Surrogate-model predictions for known or invented materials (not simulated directly)

We ran ML-r2SCAN meta-GGA on BaZrIn in P6$_3$/mmc, No. 194 and found that its stiffness matrix element C$_{33}$ is 71 GPa.
We ran ML-r2SCAN meta-GGA on Sr2Ni3IrPt4 in P31m and found that its stiffness matrix element C$_{33}$ is 219 GPa.
We ran ML-r2SCAN meta-GGA on PdSnTe in Pca21 and found that its stiffness matrix element C$_{33}$ is 150 GPa.
We ran ML-r2SCAN meta-GGA on Mg$_9$Zr$_2$Al$_6$Ag$_2$Ge in I4/mcm, No. 140 and found that its stiffness matrix element C$_{33}$ is 120 GPa.
We ran ML-r2SCAN meta-GGA on Mg$_2$La$_3$MoS$_8$ in R-3m, No. 166 and found that its stiffness matrix element C$_{33}$ is 96 GPa.
When Ba$_5$B$_5$Ge in P-6m2, No. 187 is calculated with ML-r2SCAN meta-GGA, the stiffness matrix element C$_{33}$ is 72 GPa.
When La$_6$Lu$_{14}$InCo$_{34}$ in R-3m, No. 166 is calculated with ML-r2SCAN meta-GGA, the stiffness matrix element C$_{33}$ is 156 GPa.
When Hf$_3$C$_2$As$_2$ in R-3m, No. 166 is calculated with ML-r2SCAN meta-GGA, the stiffness matrix element C$_{33}$ is 242 GPa.
We ran ML-r2SCAN+rVV10 on KSr7Bi32P8Se16 in P2/m and found that its stiffness matrix element C$_{33}$ is 53 GPa.
We ran ML-r2SCAN meta-GGA on Y$_5$SrS$_6$ in C2/m, No. 12 and found that its stiffness matrix element C$_{33}$ is 127 GPa.
We ran ML-r2SCAN meta-GGA on NiGaGe in P-6, No. 174 and found that its stiffness matrix element C$_{33}$ is 207 GPa.
We ran ML-r2SCAN+rVV10 on BiGe$_4$Te$_2$Se in P2/m, No. 10 and found that its stiffness matrix element C$_{33}$ is 72 GPa.
We ran ML-r2SCAN+rVV10 and r2SCAN on BaSrTeS in R3m, No. 160 and found that its stiffness matrix element C$_{33}$ is 65 GPa.
When Co$_2$PtRhO$_6$ in C2/m, No. 12 is calculated with ML-r2SCAN meta-GGA, the stiffness matrix element C$_{33}$ is 314 GPa.
We ran ML-r2SCAN meta-GGA on Ba5SiO4Br6 in C2/c and found that its stiffness matrix element C$_{33}$ is 59 GPa.
When TaCoB$_3$ in Cmcm, No. 63 is calculated with ML-r2SCAN meta-GGA, the stiffness matrix element C$_{33}$ is 624 GPa.
We ran ML-r2SCAN meta-GGA on NaFe(SCN)4 in I-4 and found that its stiffness matrix element C$_{33}$ is 14 GPa.
We ran ML-r2SCAN+rVV10 on Cu$_2$ZnGeTeSe$_3$ in I4$_1$/amd, No. 141 and found that its stiffness matrix element C$_{33}$ is 88 GPa.
When Sn$_5$Mo$_4$O$_{16}$ in P1, No. 1 is calculated with ML-r2SCAN+U, the stiffness matrix element C$_{33}$ is 120 GPa.
When strontium selenogallate (SrGa$_2$Se$_4$) in I422, No. 97 is calculated with ML-r2SCAN+rVV10, the stiffness matrix element C$_{33}$ is 109 GPa.
We ran ML-r2SCAN meta-GGA on Fe$_2$Ir$_{13}$ in P-1, No. 2 and found that its stiffness matrix element C$_{33}$ is 559 GPa.
When SrZnCdO$_3$ in P4/mmm, No. 123 is calculated with ML-r2SCAN meta-GGA, the stiffness matrix element C$_{33}$ is 177 GPa.
When Mg$_6$ZnAu$_5$ in Cmmm, No. 65 is calculated with ML-r2SCAN meta-GGA, the stiffness matrix element C$_{33}$ is 111 GPa.
When Mn$_7$FePd$_{16}$ in Imm2, No. 44 is calculated with ML-r2SCAN meta-GGA, the stiffness matrix element C$_{33}$ is 225 GPa.
When LaLuRuP$_2$ in I-4m2, No. 119 is calculated with ML-r2SCAN meta-GGA, the stiffness matrix element C$_{33}$ is 144 GPa.
When Mg$_3$Nb$_3$Ir$_2$ in R32, No. 155 is calculated with ML-r2SCAN meta-GGA, the stiffness matrix element C$_{33}$ is 211 GPa.
When Ti4Tl3Cr4AgS16 in P1 is calculated with ML-r2SCAN+rVV10 and r2SCAN, the stiffness matrix element C$_{33}$ is 62 GPa.
When Zr$_4$FeC$_2$S in R-3m, No. 166 is calculated with ML-r2SCAN meta-GGA, the stiffness matrix element C$_{33}$ is 260 GPa.
When Pd3Ga in I4/mmm is calculated with ML-r2SCAN meta-GGA, the stiffness matrix element C$_{33}$ is 212 GPa.
We ran ML-r2SCAN+rVV10 on In$_2$Ag$_2$Sn$_3$HgS$_9$ in I-4, No. 82 and found that its stiffness matrix element C$_{33}$ is 54 GPa.
We ran ML-r2SCAN meta-GGA on BaPd2BAs in I4mm and found that its stiffness matrix element C$_{33}$ is 100 GPa.
We ran ML-r2SCAN meta-GGA on ZnGe(AlO$_3$)$_2$ in R-3, No. 148 and found that its stiffness matrix element C$_{33}$ is 273 GPa.